Approximate values from a learned model for materials that may not exist:

According to ML-r2SCAN meta-GGA, a CoV gate on Al2O3 (remark: a learned potential made the glass; this method failed a lab check) has a WF_eff of 4.04 eV.

According to ML-RPBE, the (112) face of Mg2Ir2In [Immm] has a DFT (RPBE) adsorption energy for H* of -0.58 eV.

At the ML-r2SCAN with HSE06 band edges level, the Si(111)–RhGa interface (remark: this method failed a lab check) shows an n-type barrier height of 0.66 eV.

At the ML-r2SCAN+rVV10 level, CoIn2S4 [I-4] shows an estimated bandgap energy of 1.38 eV.

According to ML-r2SCAN meta-GGA, SrThGe2 [Cmcm] has a formation enthalpy of -0.74 eV per atom.

At the ML-r2SCAN+rVV10 with HSE06 band edges level, the Fe(110)/La2SiO5(100) interface shows an n-type barrier height of 2.27 eV.

According to ML-r2SCAN meta-GGA, Ca3Al2In2Ru2O14 [P-31c] has an estimated bandgap energy of 1.52 eV.

According to ML-r2SCAN with HSE06 band edges, VSn2 on N-terminated diamond(111) (remark: this method failed a lab check) has an n-type barrier height of 0.79 eV.

At the ML-r2SCAN, quasi-harmonic to first order level, Y2FeC [Immm] shows an αV/3 at 300 K (r2SCAN) of 7.0 ×10⁻⁶ K⁻¹.

At the ML-r2SCAN+rVV10 with HSE06 band edges level, InSb(110) [F-43m] covered by TiN(100) [Fm-3m], fit 2 (remark: this method failed a lab check) shows an n-type barrier height of -0.05 eV.

According to ML-r2SCAN+rVV10 with HSE06 band edges, MgV2O6(001) [C2/m] covered by ScPd3(100) [Pm-3m] (remark: this method failed a lab check) has an n-type barrier height of 0.52 eV.

According to ML-r2SCAN+rVV10, the (110) face of Al2Ir2O7 [Fd-3m] has a work function Φ of 5.72 eV.

At the ML-r2SCAN meta-GGA level, an amorphous SiO2/HfO2 gate stack with BO_x dipole layer (remark: a learned potential made the glass; this method failed a lab check; the HfO2 is largely crystalline) shows a ΔVt of -0.140 V.

At the ML-r2SCAN meta-GGA level, the (110) face of CaCO3 (calcium carbonate) [C2/c] (from the bulk band edges) shows a valence band maximum below the vacuum level of 6.65 eV.

According to ML-r2SCAN+rVV10, Cd13TeAs3H10N31 [Cc] has a hole effective mass of 4.6 m_0.

At the ML-HSE06 hybrid DFT level, CeTh3O8 [R-3m] shows an optical dielectric constant of 4.71.